Neural-network predictions for materials that may not exist.

Task: estimate the ML-r2SCAN+rVV10 with HSE06 band edges result for the Mn(Al) defect in ordered AgAlTe1.5S0.5 (C2) (in the growth that favours it most) (remark: further charges may be stable).
Answer: formation energy with the Fermi level at midgap 0.2 eV

Q: What does ML-r2SCAN+rVV10 with HSE06 band edges give for the V(Mg) defect in Ag1 Ga1 Mg2 Se4 (I-42m) (in the growth that favours it most) (remark: further charges may be stable)?
A: The formation energy with the Fermi level at midgap is 1.3 eV.

Q: What does ML-r2SCAN+rVV10 with HSE06 band edges give for the H(i) defect in N2 P1 Sb1 (Pmn2_1) (in the growth that favours it most) (remark: further charges may be stable)?
A: The formation energy with the Fermi level at midgap is 1.1 eV.

Task: estimate the ML-r2SCAN with HSE06 band edges result for the Si(Sb) defect in S2 Sb2 Se1 Si1 (Imm2) (in the growth that favours it most) (remark: further charges may be stable).
Answer: formation energy with the Fermi level at midgap 1.5 eV

Q: What does an ML model of the study of a defect (r2SCAN+rVV10, against HSE06's band edges) give for the S(i) defect in Ba1 Cd1 K2 P2 (Pmc2_1) (remark: further charges may be stable)?
A: The E_f(defect) at E_F = (E_V + E_C)/2 for the most favorable chemical potentials is 1.9 eV.

Q: What does ML-r2SCAN with HSE06 band edges give for the La(Ba) defect in Ba1 Ge1 O3 (P2_12_12_1) (in the growth that favours it most) (remark: further charges may be stable)?
A: The formation energy with the Fermi level at midgap is -0.5 eV.

Task: estimate the ML-r2SCAN with HSE06 band edges result for the P(Si) defect in Ca2 H1 Na1 O9 Si3 (P-1) (in the growth that favours it most) (remark: further charges may be stable).
Answer: formation energy with the Fermi level at midgap 0.9 eV

Q: What does ML-r2SCAN+rVV10 with HSE06 band edges give for the Se(S) defect in S2 Sn1 (R-3m) (in the growth that favours it most) (remark: further charges may be stable)?
A: The formation energy with the Fermi level at midgap is 0.2 eV.